Task: estimate the ML-r2SCAN+rVV10 result for Zr83Sn17 metallic glass (remark: a learned potential made the glass).
Answer: formation energy -0.16 eV/atom

Q: What does ML-HSE06 give for C12H12BBrN8Ge (010) (space group P-1) (from the bulk band edges)?
A: The ionization potential is 6.55 eV.

Q: What does ML-r2SCAN+rVV10 give for a-Sb19Te39Se42 (remark: a learned potential made the glass)?
A: The density is 5.38 g/cm³.

Task: estimate the ML-r2SCAN result for FeGeO3 (space group P1).
Answer: mean linear thermal expansion at 300 K 7.6 ppm/K